Estimates for ideal, clean interfaces

According to ML-predicted r2SCAN+rVV10, P42/mnm MoO2(100) on P63mc MoN(11-20) has a work of interfacial separation of 2.6 J m⁻².
At the ML-predicted r2SCAN+rVV10 level, bcc Li(110) on top of L12 Ni3Si(100) shows a work of interfacial separation of 2.55 J m⁻².
According to ML-predicted r2SCAN+rVV10, hexagonal NbAu2(10-10) on top of bcc Ta(110) has a work of interfacial separation of 5.01 J m⁻².
At the ML-predicted r2SCAN+rVV10 level, P63cm GdInO3(11-20) on R-3m RbSmO2(0001) shows a work of interfacial separation of 0.45 J m⁻².
At the ML-predicted r2SCAN+rVV10 level, trigonal CaMg2Sb2(0001) on top of perovskite LaLuO3(001) shows a work of interfacial separation of 1.17 J m⁻².
According to ML-predicted r2SCAN+rVV10, hexagonal BaAg5(11-21) on top of cubic RbI(110) (remark: this method failed a lab check: work of separation) has a work of interfacial separation of 0.39 J m⁻².
At the ML-predicted r2SCAN+rVV10 level, β-WP2(111) on top of cubic MgPd(111) shows a work of interfacial separation of 2.53 J m⁻².
According to ML-predicted r2SCAN+rVV10, β′-NbRu(110) on top of cubic PbS(100) (remark: this method failed a lab check: work of separation) has a work of interfacial separation of 2.38 J m⁻².
According to ML-predicted r2SCAN+rVV10, CuAu(101) deposited on HfO2(110) (polar orthorhombic hafnia structure) (remark: this method failed a lab check: a work of adhesion's change between two substrates) has a work of separation (WoS) of 1.24 J m⁻².
At the ML-predicted r2SCAN+rVV10 level, CuZn(110) deposited on B-terminated ReB2(0001) (rhenium diboride structure) (remark: this method has passed no lab check, and failed one on pairs that react) shows a work of separation (WoS) of 2.22 J m⁻².
According to ML-predicted r2SCAN+rVV10, tetragonal Sn(110) on top of rhombohedral Ni3C(11-23) has a work of interfacial separation of 2.8 J m⁻².
According to ML-predicted r2SCAN+rVV10, rhombohedral NaHoS2(10-14) on top of cubic Rb2Se(110) has a work of interfacial separation of 0.48 J m⁻².